Machine-learning estimates, not calculations

ML-predicted r2SCAN+rVV10 predicts that Im-3m W(110) on I-43d Cu15Si4(110) has a work per unit area to separate the interface into two free surfaces of 4.29 J/m2.